Estimates from a network trained on simulations for materials that may not exist (not first-principles results):

When SrFe4As2O12 [I4/m] is calculated with ML-r2SCAN+U, the electron mass (along c) is 12.6 m_e.
When V2Co2Sb2S9O3 [P21] is calculated with ML-r2SCAN+U, the electron mass (along c) is 6.0 m_e.
When BaSr4Gd2Sn3As4O24 [Cmcm] is calculated with ML-r²SCAN, the electron mass (along c) is 0.44 m_e.
We ran ML-r2SCAN+rVV10 on Ba2Ca2Sb2S [I4/mmm] and found that its electron mass (along c) is 0.86 m_e.